These calculated values have been blurred a little, so none is exact.

Here the valence band offset (GaSb relative to LaAlO3) for cubic gallium antimonide (110) on rhombohedral lanthanum aluminate (11-20) is given by approximate r2SCAN+rVV10 with HSE06 band edges as 3.59 eV.
In the approximate r2SCAN with hybrid band edges description of silicon with an amorphous MgZnO2 overlayer (remark: a learned potential made the glass; this method failed its lab check), the CBO (MgZnO2 relative to Si) is about -0.17 eV.
The approximate r2SCAN meta-GGA number for the E_mig within the (0 0 1) plane of P migration by the interstitial mechanism in ZnO (P63mc, wurtzite, charge +3) (remark: In r2SCAN a form with the displaced host atom further from the guest, or the host further rearranged, lies up to 0.3 eV below the lowest compact form; At the lowest form or the saddle a carrier is only weakly bound, and spreads over much of the supercell) is 1.36 eV.
Within the approximate HSE06 hybrid DFT approximation, the energy change on moving the impurity from the main interface site to the As site in the first atomic layer of GaAs for Te in place of As at the interface of AlAs on GaAs(001) (1.56×10¹⁴ per cm²) takes the value 0.0 eV.
Result for Hf on Si's site next to Hf on Si's site in alpha-quartz SiO2 (P3221), approximate HSE06 hybrid DFT level, complex binding energy for E_F at the CBM (positive if bound): about 0.51 eV.
